(SiO2)0.925(La2O3)0.075 glass by ML-r2SCAN+rVV10 (remark: a learned potential made the glass) => Young's modulus 64 GPa
In2O3–SnO2–ZnO glass (61.3 mol% In2O3, 19.4 mol% SnO2, 19.4 mol% ZnO) by ML-r2SCAN+rVV10 (remark: a learned potential made the glass) => Young's modulus 110 GPa
amorphous Si61Al26P13 oxide by ML-r2SCAN+rVV10 (remark: a learned potential made the glass) => Young's modulus 70 GPa
amorphous Ge3Sb4Se93 by ML-r2SCAN+rVV10 (remark: a learned potential made the glass) => Young's modulus 12.2 GPa
amorphous Ge22S52Te26 by ML-r2SCAN+rVV10 (remark: a learned potential made the glass) => Young's modulus 15.7 GPa
amorphous Si55La34Ca11 oxide by ML-r2SCAN+rVV10 (remark: a learned potential made the glass) => Young's modulus 74 GPa
glassy Ca73Zr15Fe12 (at.%) by ML-DFT (r2SCAN) (remark: a learned potential made the glass; the modulus is about 15% above a fully relaxed glass's) => Young's modulus 20.7 GPa
amorphous Si44H11K18N27 at 3.284 g/cm³ by ML-r2SCAN+rVV10 (remark: a learned potential made the glass) => Young's modulus 187 GPa